Surrogate-model predictions

Within ML-predicted r2SCAN+rVV10, cubic PrCd(110)/trigonal Er2O2Se(01-11) (remark: this method failed a lab check: work of separation) is found to have a work of interfacial separation of 1.29 J/m2.
Within ML-predicted r2SCAN+rVV10, cubic Rh(110)/orthorhombic TlF(001) (remark: this method failed a lab check: work of separation) is found to have a work of interfacial separation of 1.1 J/m2.
Within ML-predicted r2SCAN+rVV10, tetragonal CuAl2(101)/orthorhombic ZnSb(001) (remark: this method failed a lab check: work of separation) is found to have a work of interfacial separation of 1.32 J/m2.
Within ML-predicted r2SCAN+rVV10, tetragonal Hf5Te4(100)/cubic NdCd(110) is found to have a work of interfacial separation of 1.22 J/m2.
the HfSi2(101) (C49 type)–Y(0001) interface was studied in ML-predicted r2SCAN+rVV10 (remark: this method has passed no lab check, and failed one on pairs that react), where its work of separation (WoS) equals 2.93 J/m2.
Within ML-predicted r2SCAN+rVV10, tetragonal NbAs(103)/trigonal Ta2C(0001) is found to have a work of interfacial separation of 3.84 J/m2.
Within ML-predicted r2SCAN+rVV10, cubic CoSi(100)/tetragonal CaHBr(001) (remark: this method failed a lab check: work of separation) is found to have a work of interfacial separation of 0.26 J/m2.
cubic ScSe(100)/orthorhombic CuSe2(101) was studied in ML-predicted r2SCAN+rVV10, where its work of interfacial separation equals 1.92 J/m2.
Within ML-predicted r2SCAN+rVV10, cubic MgSe(100)/tetragonal BaMoO4(112) is found to have a work of interfacial separation of 0.72 J/m2.
Within ML-predicted r2SCAN+rVV10, trigonal ZrTe2(0001)/TiSi2(021) (Cmcm) is found to have a work of interfacial separation of 0.46 J/m2.
I4/mcm Nb5Ge3(211) on Pnma HfSi(001) was studied in ML-predicted r2SCAN+rVV10, where its work of interfacial separation equals 3.74 J/m2.
cubic NdHg(100)/tetragonal TiH2(101) was studied in ML-predicted r2SCAN+rVV10, where its work of interfacial separation equals 1.9 J/m2.
Fm-3m CaO(100) on Pnnm FeSe2(001) was studied in ML-predicted r2SCAN+rVV10, where its work of interfacial separation equals 0.6 J/m2.
orthorhombic CuTe(001)/hexagonal InGaO3(10-10) was studied in ML-predicted r2SCAN+rVV10 (remark: this method failed a lab check: work of separation), where its work of interfacial separation equals 0.36 J/m2.
hexagonal NiAs(10-10)/cubic ZrB12(111) was studied in ML-predicted r2SCAN+rVV10, where its work of interfacial separation equals 2.11 J/m2.
Within ML-predicted r2SCAN+rVV10, P63/mmc Nb2AlC(0001) on Fm-3m Pt(100) is found to have a work of interfacial separation of 6.56 J/m2.
Within ML-predicted r2SCAN+rVV10, Pm-3m SmRh(110) on Pn-3m SiC2N4(110) (remark: this method failed a lab check: work of separation) is found to have a work of interfacial separation of 1.15 J/m2.
Within ML-predicted r2SCAN+rVV10, tetragonal MnGa(001)/tetragonal AlInAs2(001) [zincblende (100)] (remark: this method failed a lab check: work of separation) is found to have a work of interfacial separation of 1.99 J/m2.
Within ML-predicted r2SCAN+rVV10, orthorhombic Sr2SnS4(100)/cubic Cs2PtCl6(100) is found to have a work of interfacial separation of 0.32 J/m2.
Within ML-predicted r2SCAN+rVV10, tetragonal Hf2Ge(101)/trigonal Er2O2Se(0001) (remark: this method failed a lab check: work of separation) is found to have a work of interfacial separation of 1.81 J/m2.
cubic YAg(100)/tetragonal Hf3Te2(001) was studied in ML-predicted r2SCAN+rVV10, where its work of interfacial separation equals 1.67 J/m2.
Within ML-predicted r2SCAN+rVV10, the TiO2(101) (rutile structure)–Os(0001) interface (remark: this method failed a lab check: a work of adhesion's change between two substrates) is found to have a work of separation (WoS) of 1.63 J/m2.
Within ML-predicted r2SCAN+rVV10, the TiO2(100) (rutile structure)–NiAl(110) interface (remark: this method failed a lab check: a work of adhesion's change between two substrates) is found to have a work of separation (WoS) of 0.75 J/m2.
orthorhombic V2C(110)/cubic ScNi2(100) was studied in ML-predicted r2SCAN+rVV10, where its work of interfacial separation equals 4.36 J/m2.
Cmcm NbB(001) on Pm-3m LaSn3(111) was studied in ML-predicted r2SCAN+rVV10, where its work of interfacial separation equals 2.56 J/m2.
Within ML-predicted r2SCAN+rVV10, orthorhombic Sr2Nb2O7(010)/cubic Co3O4(110) is found to have a work of interfacial separation of 1.24 J/m2.
I4/mmm WSi2(110) on R-3m Ba2PCl(01-12) was studied in ML-predicted r2SCAN+rVV10 (remark: this method failed a lab check: work of separation), where its work of interfacial separation equals 0.84 J/m2.
tetragonal TiSb2(110)/hexagonal Pm(0001) was studied in ML-predicted r2SCAN+rVV10, where its work of interfacial separation equals 2.34 J/m2.
Within ML-predicted r2SCAN+rVV10, cubic HoHg(110)/tetragonal Nb5Si3(110) is found to have a work of interfacial separation of 3.01 J/m2.
cubic HfB12(111)/cubic InAs(111)A was studied in ML-predicted r2SCAN+rVV10 (remark: this method failed a lab check: work of separation), where its work of interfacial separation equals 2.02 J/m2.
tetragonal Gd2BiO2(001)/cubic NbC(100) was studied in ML-predicted r2SCAN+rVV10, where its work of interfacial separation equals 2.18 J/m2.
cubic MgSc2S4(110)/tetragonal Si3Ge(112) [diamond structure (110)] was studied in ML-predicted r2SCAN+rVV10, where its work of interfacial separation equals 1.27 J/m2.